ML-HSE06 predicts that glassy SiO2-Al2O3-Sc2O3-TiO2 (molar ratio 63:12.3:11.1:13.6) (remark: a learned potential made the glass) has a predicted bandgap with tail states of 4.72 eV. ML-HSE06 gives glassy MgO-Ta2O5-La2O3 (molar ratio 57.1:24.3:18.6) (remark: a learned potential made the glass) a predicted bandgap with tail states of 5.06 eV. ML-HSE06 predicts that glassy S30Se70 (remark: a learned potential made the glass) has a predicted band gap excluding tail states of 2.50 eV. ML-HSE06 gives amorphous Sb23Ge27Te46Se4 (remark: a learned potential made the glass) a predicted band gap excluding tail states of 1.22 eV. ML-HSE06 gives glassy Si0.65La0.32Al0.03O1.09N0.49 (remark: a learned potential made the glass) a predicted bandgap with tail states of 4.39 eV. ML-r2SCAN predicts that amorphous Si61Ti39 oxynitride with 5% N (remark: a learned potential made the glass) has a predicted bandgap with tail states of 2.76 eV. ML-HSE06 predicts that glassy Si0.93Y0.07O1.71N0.17 (remark: a learned potential made the glass) has a predicted bandgap with tail states of 5.15 eV. ML-r2SCAN gives glassy Ga0.64Ta0.21Sc0.15O1.18N0.35 (remark: a learned potential made the glass) a predicted bandgap with tail states of 2.92 eV. ML-HSE06 gives Ti19.7Si17.4O40.3N22.6 glass (remark: a learned potential made the glass) a predicted bandgap with tail states of 2.87 eV. ML-HSE06 predicts that glassy Ga2O3-TiO2-Al2O3 (molar ratio 39.8:43.8:16.4) (remark: a learned potential made the glass) has a predicted bandgap with tail states of 4.39 eV. ML-r2SCAN gives amorphous Si77Mg23 oxynitride with 21% N (remark: a learned potential made the glass) a predicted bandgap with tail states of 3.66 eV. ML-r2SCAN+D3 gives amorphous Ge13Sb22Te45S20 (remark: a learned potential made the glass) a predicted band gap excluding tail states of 1.19 eV.